# A fitted model's guesses for possibly hypothetical materials

With ML-r2SCAN+rVV10, we obtain for Ta(110) on Nb2O5(100) (B-type pentoxide structure) (remark: this method failed a lab check) a separation work of 3.70 J m-2. With ML-r2SCAN+rVV10, we obtain for La(111) in contact with LaScO₃(001) (remark: this method failed a lab check) a separation work of 1.54 J m-2. Calculations on Pb(001) in contact with TiC(110) with ML-r2SCAN+rVV10 (remark: this method failed a lab check) yield a separation work of 2.01 J m-2. With ML-r2SCAN+rVV10, we obtain for Mo(110) in contact with B-terminated HfB₂(0001) (remark: this method failed a lab check) a separation work of 6.12 J m-2. Calculations on Ag(001) in contact with Ti-terminated CaTiO₃(010) with ML-r2SCAN+rVV10 (remark: this method failed a lab check) yield a separation work of 0.88 J m-2. With ML-r2SCAN+rVV10, we obtain for Ta(110) in contact with Mg-terminated KMgF₃(001) (remark: this method failed a lab check) a separation work of 0.62 J m-2. Calculations on W(110) in contact with NbC(110) with ML-r2SCAN+rVV10 (remark: this method failed a lab check) yield a separation work of 5.23 J m-2. With ML-r2SCAN+rVV10, we obtain for Na(110) in contact with TiC(001) (remark: this method failed a lab check) a separation work of 1.00 J m-2. Calculations on CuAu(101) in contact with BaWO₄(001) with ML-r2SCAN+rVV10 (remark: this method failed a lab check) yield a separation work of 0.54 J m-2. With ML-r2SCAN+rVV10, we obtain for In(101) in contact with Pd₂Si(0001) (remark: this method failed a lab check) a separation work of 2.07 J m-2. With ML-r2SCAN+rVV10, we obtain for TiAl(101) in contact with V₂C(111) (remark: this method failed a lab check) a separation work of 3.71 J m-2. With ML-r2SCAN+rVV10, we obtain for K(110) in contact with Ti-terminated Ti₂SC(0001) (remark: this method failed a lab check) a separation work of 1.16 J m-2. With ML-r2SCAN+rVV10, we obtain for Sn(100) on NaCl(110) (rock salt structure) (remark: this method failed a lab check) a separation work of 0.30 J m-2. With ML-r2SCAN+rVV10, we obtain for Zn(0001) in contact with KBr(001) (remark: this method failed a lab check) a separation work of 0.31 J m-2. With ML-r2SCAN+rVV10, we obtain for Au(001) on B-ended ScB2(11−21) (aluminium diboride structure) (remark: this method failed a lab check) a separation work of 2.99 J m-2. Calculations on Tl(0001) in contact with SrF₂(111) with ML-r2SCAN+rVV10 (remark: this method failed a lab check) yield a separation work of 0.31 J m-2. With ML-r2SCAN+rVV10, we obtain for Rh(001) on VN(001) (rock salt structure) (remark: this method failed a lab check) a separation work of 3.03 J m-2. With ML-r2SCAN+rVV10, we obtain for Sr(001) in contact with Li₃PO₄(010) (remark: this method failed a lab check) a separation work of 0.40 J m-2. Calculations on Ag(001) in contact with SrO-terminated SrTiO₃(001) with ML-r2SCAN+rVV10 (remark: this method failed a lab check) yield a separation work of 0.68 J m-2. With ML-r2SCAN+rVV10, we obtain for Zn(0001) on YPO4(100) (zircon structure) (remark: this method failed a lab check) a separation work of 0.51 J m-2. Calculations on Cu3Au(111) on PbWO4(001) (scheelite structure) with ML-r2SCAN+rVV10 (remark: this method failed a lab check) yield a separation work of 0.60 J m-2. Calculations on Mg(0001) in contact with brookite-structured TiO₂(110) with ML-r2SCAN+rVV10 (remark: this method failed a lab check) yield a separation work of 1.43 J m-2. Calculations on Pt₃Sn(111) in contact with WB(112) with ML-r2SCAN+rVV10 (remark: this method failed a lab check) yield a separation work of 3.41 J m-2. Calculations on Cr(110) in contact with TiO2-terminated SrTiO₃(001) with ML-r2SCAN+rVV10 (remark: this method failed a lab check) yield a separation work of 2.03 J m-2. With ML-r2SCAN+rVV10, we obtain for Sn(100) in contact with rutile-structured GeO₂(110) (remark: this method failed a lab check) a separation work of 0.95 J m-2. Calculations on RuAl(110) on TaB(111) (CrB structure) with ML-r2SCAN+rVV10 (remark: this method failed a lab check) yield a separation work of 4.63 J m-2. Calculations on Ni(001) on LaScO3(001) (orthorhombic perovskite structure) with ML-r2SCAN+rVV10 (remark: this method failed a lab check) yield a separation work of 1.86 J m-2. With ML-r2SCAN+rVV10, we obtain for CuAu(101) in contact with Zr-terminated CaZrO₃(010) (remark: this method failed a lab check) a separation work of 1.13 J m-2. With ML-r2SCAN+rVV10, we obtain for CuZn(110) in contact with LaAlO₃(112̄0) (remark: this method failed a lab check) a separation work of 0.97 J m-2. Calculations on NiAl(110) in contact with MgO(001) with ML-r2SCAN+rVV10 (remark: this method failed a lab check) yield a separation work of 0.69 J m-2. Calculations on Sn(100) in contact with Ti₂N(101) with ML-r2SCAN+rVV10 (remark: this method failed a lab check) yield a separation work of 2.40 J m-2. With ML-r2SCAN+rVV10, we obtain for W(110) on Mo-ended Mo3Si(110) (A15 structure) (remark: this method failed a lab check) a separation work of 5.19 J m-2.